Crystal  Space group  Case  Functional  Remark  Result
glassy Si0.59Ti0.3La0.11O1.945  -  -  ML-r2SCAN with HSE06's shift  a learned potential made the glass; this method failed a lab check  estimated Tauc bandgap Eg 4.62 eV
Bi8FeScB6O24  P63/mmc  -  ML-r2SCAN+U  -  estimated electronic band gap 2.31 eV
amorphous Ge67Co33 oxide  -  -  ML-r2SCAN+rVV10  a learned potential made the glass  formation energy -1.75 eV atom⁻¹
AcO4N  P-62c  -  ML-DFT (r2SCAN)  -  average electron effective mass 5.6 m0
β-AlIn0.25Ga0.75O3/β-Ga2O3 heterojunction, (001) orientation, at the in-plane lattice constant of β-Al0.75Ga1.25O3  -  -  an ML model of a dielectric-dependent hybrid with spin–orbit coupling  this method failed a lab check  conduction band offset of β-Ga2O3 with respect to β-AlIn0.25Ga0.75O3 -0.52 eV
Fe2SrS3(101) surface  P41212  from the bulk band edges  ML-hybrid DFT (HSE06)  -  ionization potential (IP) 5.72 eV
Ge2SiN4  Imma  I_N defect  an ML model of the study of a defect (r2SCAN, against HSE06's band edges)  further charges may be stable  ΔEf of the defect at midgap under optimal growth conditions for its formation 6.85 eV
MgCuF4(010) surface  P21/c  from the bulk band edges  ML-r2SCAN+U  -  ionization potential (IP) 8.14 eV
LaLu3  Cmcm  (001) surface  ML-DFT (r2SCAN)  -  E_surf 1.02 J m⁻²
Zr3In on amorphous HfO2 with 2 O/nm² between them  -  -  ML-DFT (r2SCAN)  a learned potential made the glass; this method failed a lab check  eWF 3.59 eV
Au6KRb3S5  P31m  V_K defect, in the growth environment that most promotes this defect  ML-r2SCAN with HSE06 band edges  further charges may be stable  formation energy for EF in the middle of the band gap 0.52 eV
Pm-3n Nb3Sn(110) on P63mc AlN(10-10)  -  -  ML-r2SCAN+rVV10 with HSE06 band edges  this method failed a lab check  n-type Schottky barrier 2.46 eV